# Values estimated by a neural network for known or invented materials

We ran ML-DFT-r2SCAN on Sr4Ca6Pt15 (P4/mbm) and found that its absorption of a small sphere in water (700 to 1350 nm) is 5.5 μm²/μm³. When ZrFeSn5 (P4/mmm) is calculated with ML-DFT-r2SCAN, the absorption of a small sphere in water (700 to 1350 nm) is 3.6 μm²/μm³. When CaZnSb2 (I4/mmm) is calculated with ML-r2SCAN+rVV10, the absorption of a small sphere in water (700 to 1350 nm) is 10 μm²/μm³. We ran ML-DFT-r2SCAN on Cu10Ni2Au3 (I4/mmm) and found that its absorption of a small sphere in water (700 to 1350 nm) is 3.6 μm²/μm³. When Zr2AuAl (P4/mmm) is calculated with ML-DFT-r2SCAN, the absorption of a small sphere in water (700 to 1350 nm) is 5.7 μm²/μm³. When Ca2Sc3Ir4Pd2O13 (Pm) is calculated with ML-DFT-r2SCAN, the absorption of a small sphere in water (700 to 1350 nm) is 6.9 μm²/μm³. We ran ML-DFT-r2SCAN on MgCo2Sn4 (R-3m) and found that its absorption of a small sphere in water (700 to 1350 nm) is 6.3 μm²/μm³. When SbLa3Pt8 (R3m) is calculated with ML-DFT-r2SCAN, the absorption of a small sphere in water (700 to 1350 nm) is 4.5 μm²/μm³. When La6Ga7Cu3Au5 (P2/m) is calculated with ML-DFT-r2SCAN, the absorption of a small sphere in water (700 to 1350 nm) is 5.6 μm²/μm³. We ran ML-DFT-r2SCAN on Zr2GeSi3 (Amm2) and found that its absorption of a small sphere in water (700 to 1350 nm) is 4.4 μm²/μm³. When LaYMgGa (F-43m) is calculated with ML-DFT-r2SCAN, the absorption of a small sphere in water (700 to 1350 nm) is 3.7 μm²/μm³. We ran ML-DFT-r2SCAN on Y2Sc13Sb6C5 (P2) and found that its absorption of a small sphere in water (700 to 1350 nm) is 5.5 μm²/μm³. We ran ML-DFT-r2SCAN on ReRu3C8 (P21/c) and found that its absorption of a small sphere in water (700 to 1350 nm) is 3.9 μm²/μm³. We ran ML-DFT-r2SCAN on CaRh2In5 (Immm) and found that its absorption of a small sphere in water (700 to 1350 nm) is 5.1 μm²/μm³. When Sc2ZrMg (Imm2) is calculated with ML-DFT-r2SCAN, the absorption of a small sphere in water (700 to 1350 nm) is 5.2 μm²/μm³. When YZnCu4As2Au10 (Amm2) is calculated with ML-DFT-r2SCAN, the absorption of a small sphere in water (700 to 1350 nm) is 3.9 μm²/μm³. When Ti2TeSe (P21/c) is calculated with ML-r2SCAN+rVV10, the absorption of a small sphere in water (700 to 1350 nm) is 6.6 μm²/μm³. When Ti2CoMg (P4/mmm) is calculated with ML-DFT-r2SCAN, the absorption of a small sphere in water (700 to 1350 nm) is 4.9 μm²/μm³. We ran ML-DFT-r2SCAN on Y2ZnB (P21/m) and found that its absorption of a small sphere in water (700 to 1350 nm) is 6.8 μm²/μm³. We ran ML-DFT-r2SCAN on Hf2Co2In (Cmmm) and found that its absorption of a small sphere in water (700 to 1350 nm) is 4.8 μm²/μm³. When Ca4BiTe3 (Pm-3m) is calculated with ML-r2SCAN+rVV10, the absorption of a small sphere in water (700 to 1350 nm) is 13 μm²/μm³. We ran ML-DFT-r2SCAN on Pr2Al2Tl2Pd3Au3 (P63/mmc) and found that its absorption of a small sphere in water (700 to 1350 nm) is 4.9 μm²/μm³. We ran ML-DFT-r2SCAN on CaLa2Os2Au10 (C2) and found that its absorption of a small sphere in water (700 to 1350 nm) is 5.0 μm²/μm³. We ran ML-DFT-r2SCAN on Ca3Rh2Mg9 (Immm) and found that its absorption of a small sphere in water (700 to 1350 nm) is 3.9 μm²/μm³. When BaCaPd4Dy2 (P-6m2) is calculated with ML-DFT-r2SCAN, the absorption of a small sphere in water (700 to 1350 nm) is 6.9 μm²/μm³. We ran ML-DFT-r2SCAN on La5S (Cmmm) and found that its absorption of a small sphere in water (700 to 1350 nm) is 4.0 μm²/μm³. We ran ML-DFT-r2SCAN on Pt8ZnAl2 (C2/m) and found that its absorption of a small sphere in water (700 to 1350 nm) is 4.0 μm²/μm³. When Cu3Si2Ge2Pd2 (Pmc21) is calculated with ML-DFT-r2SCAN, the absorption of a small sphere in water (700 to 1350 nm) is 4.0 μm²/μm³. We ran ML-DFT-r2SCAN on La2Ca4PtGe3 (P-42m) and found that its absorption of a small sphere in water (700 to 1350 nm) is 4.5 μm²/μm³. When Ir8Zn (I4/mmm) is calculated with ML-DFT-r2SCAN, the absorption of a small sphere in water (700 to 1350 nm) is 2.0 μm²/μm³. We ran ML-DFT-r2SCAN on Cu6AlMg (P4/mmm) and found that its absorption of a small sphere in water (700 to 1350 nm) is 0.83 μm²/μm³. When Zr10AlSnAs4 (I422) is calculated with ML-DFT-r2SCAN, the absorption of a small sphere in water (700 to 1350 nm) is 5.5 μm²/μm³.